| Formula | Space group | Theory | Remark | ω_max(Γ) [1/cm] |
|---|---|---|---|---|
| Mn2LuTbO7 | P-1 | ML-r2SCAN+U | without LO-TO splitting | 730 |
| MnLaGaS4 | Pnma | ML-DFT-r2SCAN | without LO-TO splitting | 381 |
| V2AgO6 | Cmcm | ML-DFT-r2SCAN | without LO-TO splitting | 950 |
| InCdCsTe3 | Amm2 | ML-r2SCAN+rVV10 | without LO-TO splitting | 186 |
| Cu8Zn3Ti5K2S18 | C2 | ML-DFT-r2SCAN | without LO-TO splitting | 455 |
| VAm2O3 | I422 | ML-DFT-r2SCAN | without LO-TO splitting | 513 |
| Ti2FePtSb2 | I-42d | ML-DFT-r2SCAN | without LO-TO splitting | 290 |
| MoCu2Se4 | P-42m | ML-r2SCAN+rVV10 | without LO-TO splitting | 341 |
| YCu2KSe4 | I-42m | ML-DFT-r2SCAN | without LO-TO splitting | 237 |
| Na2Ni3S4 | Fmmm | ML-DFT-r2SCAN | without LO-TO splitting | 382 |
| NaTi6B10Sb2 | P63mc | ML-DFT-r2SCAN | without LO-TO splitting | 876 |
| TaZrAgBaO6 | F-43m | ML-DFT-HSE06 | without LO-TO splitting | 892 |